Surrogate-model predictions

* P4/nmm BaHfN2(001)/Fm-3m NaBr(110) junction: ML-predicted r2SCAN+rVV10 work of separation per unit area 0.41 J/m^2